Rough figures, taken from calculations and perturbed at random.

The entry for diffusion of silicon-site bismuth via silicon vacancies in hexagonal SiC (carborundum) (#186, 4H, singly positive, unpaired electrons: 2) records the approximate DFT (r2SCAN) max. E_TS over solute jumps as 5.00 eV.
Evaluating the binding energy E_b for neutral defects (isolated defects minus complex) for Sn on Ga's site next to Te on As's site in zinc-blende GaAs (F-43m) with approximate hybrid DFT (HSE06) gives -0.03 eV.
The table lists the approximate r²SCAN+rVV10 with HSE06 band edges ΔE_v (PdSe2 relative to WS2) for a vertical WS2/PdSe2 heterostructure of monolayers (remark: this method failed a lab check: barrier for holes) as about -0.38 eV.
Turning to a vertical InOBr/SnSe2 heterostructure of monolayers (remark: this method failed a lab check: barrier for holes), the approximate r²SCAN+rVV10 with HSE06 band edges ΔE_v (SnSe2 relative to InOBr) amounts to about 1.61 eV.
Method: approximate hybrid DFT (HSE06); property: binding energy E_b for neutral defects (isolated defects minus complex); structure: Al on Ge's site next to Ga on Ge's site in diamond-cubic Ge (Fd-3m) (remark: Al_Ge–Ga_Ge(0) may not be converged); value: -0.1 eV.
Density functional theory with approximate DFT (r2SCAN) puts the transition level ε(-1/-2) measured from the VBM for the oxygen-sodium pair (O_F–Na_Ca) in α-calcium difluoride at about 3.75 eV.
The value we adopt for the approximate r²SCAN+rVV10 with HSE06 band edges ΔE_c (PtS relative to CaMgC2O6) of a PtS(112)/CaMgC2O6(10-14) heterostructure is -1.84 eV.
Approximate LDA (VASP, on a learned potential's structure, mesh ang: 32) puts the ΔE_seg per defect for a (10-11) GB in Ru with C and N interstitials at sites 2 and 3 respectively at about -0.64 eV.
